Output of a DFT surrogate for materials that may not exist (not first-principles results)

Hg3Ti2Si4O14 (C2/c) by ML-r2SCAN+U => electron band mass 2.09 m_e
Nb1 W1 Y4(100) surface (#216) by ML-r2SCAN => electron work function 3.00 eV
H3 K1 Mg1 (#62), interchange of one Mg atom and one K atom, charge: 0 by ML-r2SCAN => energy cost of swapping two nearby atoms 2.66 eV
Ca7 O16 Sr1 Zn8 (#8) by ML-HSE06 => predicted bandgap energy 3.65 eV
Ce1 Pd3 S4 (#223) by ML-r2SCAN => free-carrier plasma frequency 1.87 eV
Li6Be5Ag4F20 (Pc) by ML-r2SCAN => electron band mass 0.81 m_e
Hf1 Mg2 O6 V2 (#62) by ML-HSE06 => clamped-ion dielectric permittivity ε(∞) 4.21
Zn (#139), dilute limit of Al doping by ML-r2SCAN => enthalpy of dissolution of the solute from its elemental form 0.13 eV
amorphous Se25Ga8Ba67 by ML-r2SCAN with HSE06's shift (remark: a learned potential made the glass; this method failed a lab check) => predicted Tauc gap 1.91 eV
Ag2 Ca2 La2 Se9 Sn2 Te1 (#62) by ML-r2SCAN+rVV10 => hole effective mass 0.73 m_e
ZrTa2C (Cmmm) by ML-r2SCAN => ΔH_f -0.47 eV per atom
P(010) [Cmce] on La2O2S(01-11) [P-3m1] by ML-r2SCAN+rVV10 with HSE06 band edges => hole barrier from P into La2O2S 1.34 eV